Estimated by a model fitted to DFT

## monoclinic ZrO2 (P21/c), cobalt interstitial beside fluorine on the oxygen site
ML-estimated HSE06 results
remark: shallow levels aren't counted
+3/+2 ionization level above the VBM: 2.42 eV

## cubic BN, Nb_B-Zn_B complex
ML-predicted HSE06 results
binding energy of the complex formed via Nb_B(+2) + Zn_B(-1) → Nb_B–Zn_B(+1): 1.65 eV

## cubic GaAs, substitutional W on the Ga site directly beside an empty As lattice site
surrogate HSE06 results
binding energy (positive if they attract) (Fermi level at the conduction band's bottom): 1.34 eV

## ZrSiO4 (I41/amd), Mg on the Zr sublattice as a nearest neighbour of the C_O substitutional defect
surrogate HSE06 results
remark: shallow levels aren't counted
thermodynamic +2/0 level above the valence band: 3.29 eV

## quartz (SiO2) (P3221), Mg substituting for Si paired with interstitial N
ML-predicted HSE06 results
energy gain upon Mg_Si(-1) + N_i(0) → Mg_Si–N_i(-1): 3.04 eV

## wurtzite ZnO (P63mc), lithium interstitial next to a lithium atom at an interstitial site
ML-predicted HSE06 results
charge-neutral pair binding energy: -0.32 eV

## cubic In2O3, calcium substituting for indium paired with tin at an indium site
ML-HSE06 results
remark: shallow levels aren't counted
E(+1/0) − E_VBM: 0.36 eV

## SiC (P63mc), C-site Cd with an adjacent C vacancy in charge state -4, 4H
surrogate r2SCAN results
migration energy: 4.27 eV

## cubic BAs (F-43m), interstitial C next to interstitial Cu
estimated HSE06 results
remark: shallow levels aren't counted
0/-1 level, VBM-referenced: 1.62 eV

## TaN (P-6m2), vacancy-mediated Li diffusion, WC-type, on Ta's site, paired with a vacancy of Ta
ML-estimated r2SCAN results
kinetic barrier to long-range diffusion: 2.75 eV

## silicon, As on Si's site next to interstitial Na
estimated HSE06 results
energy released by the reaction As_Si(+1) + Na_i(+1) + 2 e⁻ → As_Si–Na_i(0): 0.09 eV

## sapphire (Al2O3), Hf substituting for Al and Mo on the Al sublattice side by side
estimated HSE06 results
binding energy of the complex formed via Hf_Al(0) + Mo_Al(-1) → Hf_Al–Mo_Al(-1): 1.64 eV

## sinoite (Si2N2O), complex of the Na_Si substitutional defect and one P atom in place of a host Si atom at nearest-neighbour separation
ML-HSE06 results
charge-neutral pair binding energy: 5.63 eV

## zinc-blende InP, C on the P sublattice and Ga occupying one P site on neighbouring sites
surrogate HSE06 results
remark: shallow levels aren't counted
+1/0 charge-state transition energy above the VBM: 0.36 eV

## polar orthorhombic HfO2, nearest-neighbour configuration of the B_Hf substitutional defect and Ca substituting for Hf
estimated HSE06 results
remark: shallow levels aren't counted
-3/-4 ionization level above the VBM: 5.79 eV

## wurtzite AlN, Si_N-V_N complex
ML-estimated HSE06 results
remark: shallow levels aren't counted
E_C − ε(+2/+1): 3.79 eV

## zinc-blende GaP (F-43m), W substituting for Ga and C occupying one P site on neighbouring sites
estimated HSE06 results
binding energy (positive if they attract) (between neutral defects): 2.07 eV

## tetragonal GeO2, Al on Ge's site next to B on Ge's site
ML-predicted HSE06 results
remark: shallow levels aren't counted
transition level above valence band (+1/0): 0.12 eV

## GaSb, Ga-site Ca with an adjacent Ga vacancy carrying total charge +2, zinc-blende
ML-predicted r2SCAN results
diffusion barrier: 1.74 eV

## A-La2O3, W occupying one La site directly beside the Si-on-La substitution
ML-estimated HSE06 results
remark: shallow levels aren't counted
transition level above valence band (+1/0): 4.34 eV

## alpha-Ge, titanium replacing a germanium atom next to a hydrogen atom at an interstitial site
ML-predicted HSE06 results
binding energy (attraction positive) for Ti_Ge(0) + H_i(-1) → Ti_Ge–H_i(-1): 0.51 eV

## bixbyite Sc2O3, one Be atom in an interstitial position as a nearest neighbour of Mn on the Sc sublattice
ML-estimated HSE06 results
remark: shallow levels aren't counted
thermodynamic charge transition level (+1/0) from the valence band: 3.56 eV

## crystalline InGaZnO4, with Ga and Zn ordered in rows, nearest-neighbor pair of a vacant O site and Sc replacing a Zn atom
surrogate HSE06 results
binding energy of the +3 complex: -0.82 eV

## β-Si3N4, Sn on Si's site next to Te on N's site
ML-predicted HSE06 results
remark: shallow levels aren't counted
ε(+2/+1) above the valence band maximum: 0.51 eV